Learned estimates of DFT results for possibly hypothetical materials.

When TmHfCr2P8Pt8 [Cm] is calculated with ML-r²SCAN, the E_form is -0.77 eV per atom.

We ran ML-r2SCAN+rVV10 on InGeSb [Pnma] and found that its K_0 is 47.3 GPa.

We ran ML-r²SCAN on the (110) surface plane of HfAs2 (hafnium diarsenide) [P4/nmm] and found that its E_surf is 0.85 J/m².

When the (111) surface of Se3Ca [Pm-3n] is calculated with ML-r²SCAN, the E_vac − E_F is 4.86 eV.

When the MnPt3/GaN(10-10) contact is calculated with ML-r²SCAN, the specific interface energy γ_i is 1.93 J/m².

When interstitial H in Zn3Mo2O9 [P21/m] is calculated with ML-HSE06 (remark: further charges may be stable), the (0/-) CTL above the VBM is 4.07 eV.

We ran ML-r²SCAN on K2Sn(BO3)2 [R-3] and found that its electron band mass is 0.60 m₀.

We ran ML-HSE06 on the (40-1) surface plane of Ga2RuMoO6 [P-1] (from the bulk band edges) and found that its ionization potential is 5.46 eV.